# A fitted model's guesses for real and hypothetical materials

## HgAl2SiO6 (P21/c), neutral O vacancy, O-rich
ML-r2SCAN results
E_f: 3.36 eV

## hafnium aluminum oxynitride glass (Hf₀.₉₅Al₀.₀₅O₁.₁₅₈N₀.₅₄₅)
ML-r2SCAN+rVV10 results
remark: a learned potential made the glass
modulus of elasticity: 164 GPa

## Zr2TiC3 (P-3m1)
ML-r2SCAN results
ΔHf: -0.94 eV atom⁻¹

## Fm-3m Ag(111) on P63/mmc InS(0001)
ML-r2SCAN+rVV10 results
remark: this method failed a lab check
ideal work of separation (W_sep): 0.57 J m-2

## largely disordered AlCd/ZrO₂
ML-r2SCAN results
remark: a learned potential made the glass; this method failed a lab check
EWF: 3.59 eV

## strontium metaborate (Pna2₁), B self-interstitial
ML-HSE06 results
remark: further charges may be stable
(+/0) donor level above the valence band: 4.65 eV

## Sc–β-Ga₂O₃ (100) interface
ML-r2SCAN with HSE06 band edges results
remark: this method failed a lab check
Schottky barrier height for electrons: 0.06 eV

## Ti3Cu2ZnAl6 (I4/mmm), (116) surface
ML-RPBE results
H adsorption energy (RPBE): -0.56 eV